ML estimates for known or invented materials (not first-principles results).

Task: estimate the ML-r2SCAN meta-GGA result for the (110) surface plane of tetragonal Li₂BaSnTe₄ (I-42m, tetragonal).
Answer: specific surface energy 0.33 J/m^2